Machine-learning estimates for possibly hypothetical materials (not first-principles results):

Ga₀.₆₈₇₅In₀.₃₁₂₅As/GaP₀.₅₆₂₅As₀.₄₃₇₅ heterostructure on GaAs(001) / ML-HSE06 + spin-orbit coupling (remark: this method failed a lab check) / electron barrier from the first layer into the second 0.55 eV
Lu12Zr11PO41N (Cm) / ML-r2SCAN / formation energy -3.62 eV/atom